Approximate values from a learned model (not first-principles results):

1. Pb12O17 (lead oxide) [P2/m, monoclinic]: ML-r²SCAN total (electronic + ionic) dielectric constant 25.2